Estimates, from a fitted model

ML-estimated enthalpy of formation from the elements [eV/atom]:
K3Cs6Ce3ZnCl20 -2.41
BeS2 -0.77
Cs4Br7 -1.59
EuBr3 -2.03
YSb2 -0.86
Fe1.21S0.12Te1.88 -0.20
SrLi6O4 -2.23
Cr3O2 -1.42
EuFeIr4 -0.31
Hf2NiPd5 -0.83
CrH2SO5 -1.58
Cd4.8Zn1.2N5.4 0.28
WSO5 -1.70
Y3Sb5O12 -2.43
MgN2 -0.31
AlSi5 0.03
Ni(YO2)2 -3.10
AgCo(SeO4)2 -0.82
LaO2 -3.27
Ti7Bi6S23 -0.96
Al2NiS4 -1.13
O3Au 0.13
Li3S4 -0.97
Cu(BS2)2 -0.51
Pd3Rh 0.04
Na3Sb2 -0.45
RbNd0.4Sm0.6PbO3 -2.32
TmHo -0.08
Mn2SO6 -1.81
Ba2Sn2PbO6 -2.20
Sr(HO)2 -2.01
LuBi2HO4 -1.88